ML estimates (not first-principles results)

[ML-r2SCAN] monoclinic W4Cu3P8 (Cm, #8), neutral P vacancy (VP), P-rich: formation energy = 1.87 eV
[ML-HSE06] tetragonal Sr3Fe3P4O16 (P4/mbm, #127): electronic permittivity = 2.95